Estimates from a network trained on simulations (not first-principles results).

formula	method	remark	n-type Schottky barrier height [eV]
TiRu on diamond(111)	ML-r2SCAN with HSE06 band edges	this method failed a lab check	4.14
BeAu/BAs (001)	ML-r2SCAN with HSE06 band edges	this method failed a lab check	1.40
Pd3Sn/GaAs (110)	ML-r2SCAN with HSE06 band edges	this method failed a lab check	0.67
AuGa/diamond (001)	ML-r2SCAN with HSE06 band edges	this method failed a lab check	4.65
Ni2In3/InGaAs2 (001)	ML-r2SCAN with HSE06 band edges	this method failed a lab check	-0.01
HfNi2Ga/CdZnTe2 (001)	ML-r2SCAN with HSE06 band edges	this method failed a lab check	0.65
ZrRu2 on Ge(111)	ML-r2SCAN with HSE06 band edges	this method failed a lab check	0.48
MoN/InGaP2 (001)	ML-r2SCAN with HSE06 band edges	this method failed a lab check	0.80
Y2In on AlN(0001)	ML-r2SCAN with HSE06 band edges	this method failed a lab check	2.43
HfNi2Si2/α-Ga2O3 (0001)	ML-r2SCAN with HSE06 band edges	this method failed a lab check	0.16
AuPb2 on AlGaN2(0001)	ML-r2SCAN with HSE06 band edges	this method failed a lab check	1.42
Nb3Ga/Ge (001)	ML-r2SCAN with HSE06 band edges	this method failed a lab check	0.49
PdZn/Ge (111)	ML-r2SCAN with HSE06 band edges	this method failed a lab check	0.63
PtAl2 on GaSb(001)	ML-r2SCAN with HSE06 band edges	this method failed a lab check	0.39
ZrIr3/ZnSe (110)	ML-r2SCAN with HSE06 band edges	this method failed a lab check	0.79
CuSe2/β-Ga2O3 (100)	ML-r2SCAN with HSE06 band edges	this method failed a lab check	1.31